Machine-learning estimates, not calculations

LaPO₄(001) with a Sn(100) overlayer by estimated r²SCAN+rVV10 (remark: this method failed a lab check: a work of adhesion's change between two substrates) → interfacial work of separation 0.46 J/m^2
BeSe(110) on a Ga₄GeO₈(201̄) substrate by estimated r²SCAN+rVV10 → interfacial work of separation 0.71 J/m^2
TiAl(110) on a WSi₂(001) substrate by estimated r²SCAN+rVV10 → interfacial work of separation 3.5 J/m^2
YAlO₃(010) with a Hf(0001) overlayer by estimated r²SCAN+rVV10 (remark: this method failed a lab check: a work of adhesion's change between two substrates) → interfacial work of separation 3.17 J/m^2
AlGaN₂(010) [wurtzite (10-10)] on a CaSb₂O₆(112̄0) substrate by estimated r²SCAN+rVV10 → interfacial work of separation 2.58 J/m^2
NiSi(001) on an Ac(100) substrate by estimated r²SCAN+rVV10 → interfacial work of separation 2.85 J/m^2
Fe(110) on TaSi2(0001) (C40 structure) by estimated r²SCAN+rVV10 (remark: this method has passed no lab check, and failed one on pairs that react) → interfacial work of separation 4.79 J/m^2
HoTe(100) on a NbPd₃(001) substrate by estimated r²SCAN+rVV10 → interfacial work of separation 2.5 J/m^2
MoP(101̄0) on a Ta₂Se(001) substrate by estimated r²SCAN+rVV10 → interfacial work of separation 0.59 J/m^2
Si₃Ge(110) [diamond structure (100)] on a GaP(100) substrate by estimated r²SCAN+rVV10 → interfacial work of separation 3.48 J/m^2
HfN(100) on a NbTe₂(201̄) substrate by estimated r²SCAN+rVV10 → interfacial work of separation 1.56 J/m^2
Fm-3m Al(100) on P63mc CdBr2(0001) [4H polytype] by estimated r²SCAN+rVV10 (remark: this method failed a lab check: work of separation) → interfacial work of separation 0.23 J/m^2